Surrogate-model predictions

Pt₅Se₄ (001)/BaPd (010) by estimated r2SCAN+rVV10 → ideal work of separation (W_sep) 1.5 J m⁻²
ZrIr₃ (100)/Y₂Si₂O₇ (110) by estimated r2SCAN+rVV10 (remark: this method failed a lab check: work of separation) → ideal work of separation (W_sep) 1.59 J m⁻²
TiAlN₂ (001) [rock salt (100)]/MoSe₂ (0001) by estimated r2SCAN+rVV10 (remark: this method failed a lab check: work of separation) → ideal work of separation (W_sep) 1.19 J m⁻²
AgIn₅Se₈ (001)/NdOCl (001) by estimated r2SCAN+rVV10 → ideal work of separation (W_sep) 0.35 J m⁻²